Machine-learning estimates, not calculations

formula & method & remark & interface separation energy [J m-2] \\
\hline
trigonal Ge₂As₂Te₅(0001)/trigonal SnS₂(0001) interface & ML-estimated r²SCAN+rVV10 & - & 0.2 \\
orthorhombic BiInO₃(010)/rhombohedral Ba₂NF(101̄4) interface & ML-estimated r²SCAN+rVV10 & - & 1 \\
trigonal SrMg₂N₂(0001)/cubic MgS(100) interface & ML-estimated r²SCAN+rVV10 & - & 0.6 \\
tetragonal FePt(101)/cubic InP(111)B interface & ML-estimated r²SCAN+rVV10 & this method failed a lab check: work of separation & 2.5 \\
orthorhombic Pd₂B(101)/rock-salt InTe(111) interface & ML-estimated r²SCAN+rVV10 & - & 1.7 \\
P4/mmm PdHg(110) on Fddd TiSi2(111) & ML-estimated r²SCAN+rVV10 & - & 2.1 \\
trigonal Sb₂Te(0001)/delafossite PtCoO₂(0001) interface & ML-estimated r²SCAN+rVV10 & - & 3.1 \\
cubic Si(111)/hexagonal GaN(0001)A interface & ML-estimated r²SCAN+rVV10 & - & 3.5 \\